formula, space group, functional, result
Zr7Ge6Pd4Pt2, P4/mmm, ML-DFT (r2SCAN), plasma frequency 2.19 eV
Ba5CdZn2, I4/mcm, ML-DFT (r2SCAN), plasma frequency 1.74 eV
TaZn2CoPt7, F-43m, ML-DFT (r2SCAN), plasma frequency 3.10 eV
Al9Ga4Ag9Pt2, P4/mmm, ML-DFT (r2SCAN), plasma frequency 5.62 eV
CuSn9Al2, P4/mmm, ML-DFT (r2SCAN), plasma frequency 7.53 eV
Sr6Al2In6Cu6Si, I-4, ML-DFT (r2SCAN), plasma frequency 3.08 eV
Ti5In3Fe2O15, P4/mbm, ML-r2SCAN+U, plasma frequency 1.08 eV
YRh4Ga3, R-3m, ML-DFT (r2SCAN), plasma frequency 3.69 eV
VB5Ir6, Immm, ML-DFT (r2SCAN), plasma frequency 4.01 eV
Ca4BiPt2AuC4, Pnma, ML-DFT (r2SCAN), plasma frequency 3.29 eV
La2IrTi, Amm2, ML-DFT (r2SCAN), plasma frequency 2.74 eV
BaHgRuOF2, P63mc, ML-DFT (r2SCAN), plasma frequency 2.40 eV
Hf17TiSiN22, Immm, ML-DFT (r2SCAN), r2SCAN plasma frequency 3.76 eV
Ba4IrIn, C2/c, ML-DFT (r2SCAN), plasma frequency 1.63 eV
CaCuZnAs2, I-4m2, ML-DFT (r2SCAN), plasma frequency 3.79 eV
Ni5PtGa2, Pbam, ML-DFT (r2SCAN), plasma frequency 3.60 eV
EuCdPb, P63mc, ML-DFT (r2SCAN), plasma frequency 1.46 eV
RhPt8, I4/mmm, ML-DFT (r2SCAN), plasma frequency 7.10 eV
Sc2Ti4Ga3C3, C2/c, ML-DFT (r2SCAN), plasma frequency 2.82 eV
Cu3HgS8, C2/m, ML-r2SCAN+rVV10, plasma frequency 2.90 eV
Sr2Pd3ScSi4, P-4m2, ML-DFT (r2SCAN), plasma frequency 4.00 eV
ZrMnPt6, Fm-3m, ML-DFT (r2SCAN), plasma frequency 4.50 eV
K4La4Zn6Ge2P11, Cm, ML-r2SCAN+rVV10, plasma frequency 1.76 eV
Sr2RhCu3, Pmm2, ML-DFT (r2SCAN), plasma frequency 3.86 eV
WIn6Ga3, P21/c, ML-DFT (r2SCAN), plasma frequency 3.53 eV
Lu3Os2Ga9, Immm, ML-DFT (r2SCAN), plasma frequency 2.66 eV
Th2P3S, Pmma, ML-DFT (r2SCAN), plasma frequency 3.86 eV
LiHfAu4, C2/m, ML-DFT (r2SCAN), plasma frequency 4.70 eV
Sc12Pd6Bi, Im-3, ML-DFT (r2SCAN), plasma frequency 1.55 eV
YMnSi2, P21/m, ML-DFT (r2SCAN), plasma frequency 2.25 eV
SrNi2Al3, Cmcm, "ML-r2SCAN, from the Fermi surface", average unscreened plasma frequency 3.27 eV
Sr7In2Pd19, R3m, ML-DFT (r2SCAN), plasma frequency 2.39 eV